Estimates, from a fitted model

Columns: ML-estimated band gap E_g [electron-volts]; ML-estimated average atomic volume [Å³]; ML-estimated thermal conductivity [W/m·K]; ML-estimated shear modulus G [GPa]
TbV2Bi0.7Ba0.3O8: 2.60, 14.35, 2.10, 38
Zn1.58Cd1.42P2: 1.00, 20.2, 2.16, 29
GdInS3: 1.66, 22.1, 1.14, 31
Sr2InAgTe4: 1.24, 31.9, 0.61, 18
Cs2P3Ru3O13: 1.46, 15.23, 2.99, 26
ZrS0.7Se1.3: 1.31, 24.2, 5.7, 25
Ba0.1Sr1.9ZnWO6: 3.65, 12.60, 2.46, 56
Mg(ZnN)2: 1.90, 10.94, 6.2, 76
CuGePt2S6: 1.20, 18.90, 4.58, 30
NaLuAs2S6 (#2): 2.21, 22.8, 1.07, 16
NaYb0.99Ga0.01Se2: 1.89, 24.6, 1.76, 23
LiSb3SrO6: 3.16, 16.68, 1.44, 19
K1.3Rb0.7TcI6: 1.35, 40.1, 0.51, 5.7
Ca0.93La0.07SnO3: 4.68, 12.52, 3.77, 80
Ge0.5Sn0.5Bi2Te4 (R-3m): 0.21, 32.0, 0.64, 19
Al1.02B0.05In1.91Ga1.02P4 (#216): 2.19, 22.4, 8.0, 42
N0.95P0.05H4Br: 5.50, 11.54, 1.38, 11
Ba2MgSO6: 5.71, 13.39, 3.00, 57
Rb0.5Cs0.5CuZrS3: 1.45, 23.1, 0.90, 25
Na2Ca3(B4O7)4: 5.98, 10.73, 3.38, 36
Mg2Sn0.8Ge0.2: 0.37, 25.0, 3.76, 35
Hg2SiSe4: 1.61, 25.6, 0.62, 18
NaMg0.9Ge0.1P: 1.82, 21.7, 2.98, 24
NdCo0.02Fe0.98O3: 2.02, 11.75, 5.2, 80